These notes report only estimates from a machine-learned model of what the named methods would give, not calculations or measurements. Some random noise has been added.

When the Sb-Hf pair (Sb(Ge)–Hfᵢ) in diamond-cubic Ge (Fd3̄m) is treated with surrogate hybrid DFT (HSE06), the binding energy (positive if they attract) (between neutral defects) is 0.2 eV.
Going by surrogate hybrid DFT (HSE06), the binding energy (positive if they attract) (between neutral defects) for interstitial Al next to interstitial Pd in zinc-blende ZnS (F-43m) should be about 1.81 eV.
In the case of aluminum at a substitutional site next to vanadium in an interstitial position in elemental silicon, the E_bind for neutral defects (positive if bound) from surrogate hybrid DFT (HSE06) is 1.5 eV.
Our surrogate hybrid DFT (HSE06) estimate of the association energy (neutral defects, isolated defects minus complex) for a vacancy of Ge next to interstitial Nb in diamond-cubic Ge (Fd-3m) is 2.8 eV.
As for one C atom in an interstitial position sitting between the Al (fcc) film and the Ge(111) surface (remark: an idealized interface), the interface segregation energy (referenced to the dopant inside the semiconductor, negative if the best interface site attracts it) with surrogate DFT (r2SCAN) comes out at -2.99 eV.
